A fitted model's guesses for real and hypothetical materials (not first-principles results).

Al2SnTe (I-42d), Sn on Al's site; ML-HSE06 (remark: further charges may be stable); charge-state transition level (0/1-) referenced to the VBM: 1.2 eV
KGdOF2 (Pnma), v_O defect; ML-r2SCAN with HSE06 band edges (remark: further charges may be stable); charge-state transition level (0/1-) referenced to the VBM: 5.5 eV
AlAs (F-43m), C on As's site; ML-HSE06 (remark: further charges may be stable); charge-state transition level (0/1-) referenced to the VBM: 0.1 eV
Ca2SiS4 (Pnma), Li_Ca defect; ML-r2SCAN+rVV10 with HSE06 band edges (remark: further charges may be stable); charge-state transition level (0/1-) referenced to the VBM: 1.1 eV
ZnTe (P63mc), Te on Zn's site; ML-r2SCAN+rVV10 with HSE06 band edges (remark: further charges may be stable); charge-state transition level (0/1-) referenced to the VBM: 1.4 eV
SiC (P63mc), In_Si defect; ML-HSE06 (remark: further charges may be stable); charge-state transition level (0/1-) referenced to the VBM: 0.4 eV
Sr2MgTeO6 (C2/m), Sb_Te defect; ML-r2SCAN with HSE06 band edges (remark: further charges may be stable); charge-state transition level (0/1-) referenced to the VBM: 1.1 eV
Ba2MgAs2 (Cmc21), C on As's site; ML-HSE06 (remark: further charges may be stable); charge-state transition level (0/1-) referenced to the VBM: 0.8 eV